Machine-learning estimates, not calculations

polar orthorhombic hafnium oxide in Pca21, complex formed by vanadium in an interstitial position and a Sr dopant on a Hf site; ML-estimated HSE06; association energy for neutral defects (positive if bound): 6.3 eV
4H-silicon carbide in P63mc, Ti_Si-C_Si pair; surrogate HSE06; association energy for C_Si^× + Ti_Si^× ⇌ (C_Si–Ti_Si)^× (positive if bound): 0.07 eV